ordered Zr0.5Hf0.5Co (I4/mmm) by ML-DFT-r2SCAN -> estimated band gap Eg 0.00 eV